Estimated by a model fitted to DFT

At the estimated HSE level, Zr-site Ta neighboring interstitial Li in baddeleyite (zirconia) shows a binding energy (positive if they attract) (between neutral defects) of 0.31 eV.